Output of a DFT surrogate

monoclinic RbCuMnF6 [C2/c]; ML-DFT-r2SCAN; largest atomic moment: 3.29 μB
monoclinic Hg32U6RuSbSe40 [P2]; ML-r2SCAN+rVV10; largest atomic moment: 1.98 μB